Estimates for ideal, clean interfaces

surrogate r²SCAN+rVV10 gives Cmcm ZrSi<sub>2</sub>(010) on top of P6<sub>3</sub>/mmc Ta<sub>2</sub>AlC(0001) a work of separation of 5.35 J/m².

surrogate r²SCAN+rVV10 predicts that Im-3m V(110) on top of I4/m Ti<sub>5</sub>Te<sub>4</sub>(100) has a work of separation of 1.6 J/m².